{"compound": "copper zinc germanium selenide(001)", "space_group": "I4̄2m, #121", "system": "from the bulk band edges", "method": "ML-r²SCAN", "E_vac − E_VBM [eV]": 4.67}
{"compound": "amorphous SiO₂ covered by W₃Os", "method": "ML-r²SCAN", "remark": "a learned potential made the glass; this method failed a lab check", "effective gate work function φ_m,eff [eV]": 4.26}
{"compound": "Ni₃Sn₂O₅(OH)₄ homobilayer (parent space group 185)", "method": "ML-r2SCAN+rVV10", "remark": "this method failed a lab check", "interlayer separation energy [J m⁻²]": 0.571}
{"compound": "Ca₅MnP₇Pt₂Rh₄", "space_group": "P1, #1", "method": "ML-r²SCAN", "shear modulus μ [GPa]": 47.6}
{"compound": "Hf3MnAl2Fe2Ru4", "space_group": "P4/mmm", "method": "ML-r2SCAN, quasi-harmonic to first order", "direction-averaged linear expansion coefficient α_L(300 K) computed with the r2SCAN functional [ppm/°C]": 7.9}
{"compound": "amorphous Zr77Sc23 oxide", "method": "ML-r2SCAN+rVV10", "remark": "a learned potential made the glass", "mass density ρ_m [g/cm³]": 5.19}
{"compound": "MgPd2O5", "space_group": "P-1", "system": "interstitial O", "method": "ML-HSE06", "remark": "further charges may be stable", "donor level (+/0) above E_v [eV]": 0.67}
{"compound": "HfSnO₄(021)", "space_group": "Cmm2, #35", "method": "ML-r²SCAN", "surface energy σ [J m⁻²]": 1.51}
{"compound": "Pd₃Sn/3C-SiC(110) contact", "method": "ML-r2SCAN with HSE06 band edges", "remark": "this method failed a lab check", "n-SBH [eV]": 0.65}
{"compound": "Ca₅VP₄", "space_group": "R3̄m, #166", "system": "P_Ca", "method": "ML-HSE06", "remark": "further charges may be stable", "acceptor level (0/-) above E_v [eV]": 0.91}
{"compound": "TiSe₂/ML InSe contact", "method": "ML-r2SCAN+rVV10", "unrelaxed W_sep [J m⁻²]": 0.24}
{"compound": "Fr₃K₃Lu₂P₄", "space_group": "P2₁2₁2, #18", "system": "V_Lu", "method": "ML-r2SCAN with HSE06 band edges", "remark": "further charges may be stable", "acceptor level (0/-) above E_v [eV]": 0.92}
{"compound": "monolayer PtSe2 on V(100)", "method": "ML-r2SCAN+rVV10", "unrelaxed W_sep [J m⁻²]": 5.38}
{"compound": "cubic BaSnO₃(100)/cubic Ba₂MgWO₆(100) junction", "method": "ML-r2SCAN+rVV10 with HSE06 band edges", "VBM of BaSnO₃ relative to Ba₂MgWO₆ [eV]": 0.21}
{"compound": "Ba₂ErBr₇", "space_group": "P2₁/c, #14", "method": "ML-HSE06", "remark": "4f levels left out", "predicted band gap E_g [eV]": 5.31}
{"compound": "LaPt₅/Si(001) contact", "method": "ML-r2SCAN with HSE06 band edges", "remark": "this method failed a lab check", "n-SBH [eV]": 0.62}